Approximate values from a learned model

Calculations on KZr3TlC4N8 (space group I41/a) with ML-DFT-HSE06 yield an electronic permittivity of 4.83.
Calculations on Mg2Cr3O8 (space group P63mc) with ML-DFT-HSE06 yield an electronic permittivity of 5.28.
Calculations on the SrAl2As2 (011) surface (space group P2/m, no. 10) with ML-r2SCAN+rVV10 yield an ionization energy of 3.51 eV.
Calculations on non-crystalline 68.4SiO2–31.6In2O3 (mol%) with ML-r2SCAN with HSE06's shift (remark: a learned potential made the glass; this method failed a lab check) yield a predicted Tauc gap of 3.63 eV.